ordered Ba0.5Ca0.5Zn3Ir (space group Pbcn, no. 60) | ML-r2SCAN meta-GGA | resistivity ρ at 300 K 40 micro-ohm cm
Sr2GaO4 (strontium gallium oxide) (space group I4/mmm, no. 139), (110) surface | ML-RPBE | DFT-RPBE adsorption energy E_ads of N 1.2 eV
Pt2BiGaZn2Y2 (space group C2/m, no. 12), interstitial gallium (Ga_i) diffusion, path: the easiest | ML-r2SCAN on a learned potential's paths | migration barrier 0.5 eV
Ca4Sc6O13 (calcium scandium oxide) (space group Iba2, no. 45), Ca_Sc–Sc_Ca double antisite, charge: 0 | ML-r2SCAN meta-GGA | energy cost of swapping two nearby atoms 0.9 eV
Na2Cr2SnS6 (space group C2/m) | ML-r2SCAN meta-GGA | average electron effective mass 2.2 m₀
SO2 (space group P42/mbc, no. 135), (110) surface | ML-r2SCAN meta-GGA | specific surface energy 0.1 J/m2
TbPd2Al intermetallic (space group P63/mmc, no. 194), (10-11) surface | ML-r2SCAN meta-GGA | work function Φ 3.2 eV
ordered In1.5Ga0.5O3 (space group Pmmn, no. 59) | ML-r2SCAN meta-GGA | rigidity modulus 68 GPa
orthorhombic TiLa2O5, (210) surface, from the bulk band edges | ML-HSE06 hybrid DFT | ionization potential (IP) 6.8 eV
In0.0625Al0.0625Ga0.875As–InxGa1−xAs (x = 0.0625) heterointerface, strained to GaAs (001) | ML-HSE06+SOC (remark: this method failed a lab check) | conduction band offset ΔEc (positive if lower in In0.0625Al0.0625Ga0.875As) -0.1 eV
Pr3Ni2Ga2 intermetallic (space group Pbcm, no. 57) | ML-r2SCAN meta-GGA | unscreened plasma frequency 1.8 eV
Na2Pb3Cl8 (sodium lead chloride) (space group C2/m, no. 12), (301) surface | ML-r2SCAN+rVV10 | ionization potential (IP) 6.9 eV
Cd4GeBr4 (space group C2/m, no. 12) | ML-HSE06 hybrid DFT | predicted energy gap 1.5 eV
Rb4InGe2TiSbO12 (space group P3m1) | ML-G0W0 with spin-orbit coupling | predicted energy gap 4.9 eV
AlAs1−xPx (x = 0.0625)–GaAs1−xPx (x = 0.1875) heterointerface, strained to GaAs (110) | ML-HSE06+SOC (remark: this method failed a lab check) | conduction band offset ΔEc (positive if lower in AlAs0.9375P0.0625) 0.0 eV
Bi2CdO4 (bismuth cadmium oxide) (space group I4/mmm, no. 139) | ML-r2SCAN+U | rigidity modulus 31 GPa
NdAl2Ge2 (neodymium aluminum germanide) (space group P-3m1, no. 164) | ML-r2SCAN meta-GGA | ΔEf -0.5 eV/atom
NbNi3P3 (niobium nickel phosphide) (space group Amm2, no. 38), (001) surface | ML-r2SCAN+rVV10 | work function Φ 5.1 eV
La3Ba5Sb11As (space group Pmma, no. 51) | ML-r2SCAN+rVV10 | unscreened plasma frequency 3.5 eV
GaAs1−xSbx (x = 0.75)–In0.1875Al0.8125As0.6875Sb0.3125 heterointerface, strained to GaSb (001) | ML-HSE06+SOC (remark: this method failed a lab check) | valence band offset ΔEv (positive if lower in In0.1875Al0.8125As0.6875Sb0.3125) 0.5 eV
Dy3CS2 (space group Immm, no. 71) | ML-r2SCAN meta-GGA | B0 108 GPa
RuAl on CdS(0001) | ML-r2SCAN meta-GGA | specific interfacial energy 0.7 J/m2
Sr3WO6 (strontium tungsten oxide) (space group R-3, no. 148), missing oxygen atom (v_O) | ML-HSE06 hybrid DFT (remark: further charges may be stable) | (+/0) level relative to the valence band maximum 4.1 eV
CdS1−xTex (x = 0.25)–AlP heterointerface, strained to GaAs (110) | ML-HSE06+SOC (remark: this method failed a lab check) | valence band offset ΔEv (positive if lower in AlP) 0.3 eV
amorphous Zn62Sn33Sb5 oxide | ML-r2SCAN meta-GGA (remark: a learned potential made the glass) | static k value 14
AlZnSbS (space group R3m, no. 160), antisite sulfur on the antimony sublattice (S_Sb), in the growth that favours it most | ML-r2SCAN+rVV10 with HSE06 band edges (remark: further charges may be stable) | defect formation enthalpy with the Fermi energy at midgap 0.6 eV
Mg2AuInS4 (magnesium gold indium sulfide) (space group I-42m, no. 121) | ML-r2SCAN meta-GGA | ΔEf -1.0 eV/atom
Mg6ZrO8 (magnesium zirconium oxide) (space group Fm-3m, no. 225) | ML-r2SCAN meta-GGA | B0 135 GPa
Fe3Ir on amorphous ZrO2 | ML-r2SCAN meta-GGA (remark: a learned potential made the glass; this method failed a lab check) | eWF 4.4 eV
Ga7Ge2 (gallium germanide) (space group Amm2, no. 38), (013) surface | ML-r2SCAN+rVV10 | specific surface energy 0.7 J/m2
amorphous Si46Ca41P8Au5 oxide | ML-r2SCAN+rVV10 (remark: a learned potential made the glass) | per-atom formation energy -3.1 eV/atom
ZnAl2O4 (111) [Fd-3m]/SiS2 (100) [Ibam] interface | ML-r2SCAN+rVV10 with HSE06 band edges | valence band offset ΔEv (positive if lower in SiS2) 1.2 eV